The ML-estimated modulus of rigidity shown by Ti3Ni6Ge8 is 83 GPa.
The ML-estimated modulus of rigidity shown by Pt3Sn4 is 39.5 GPa.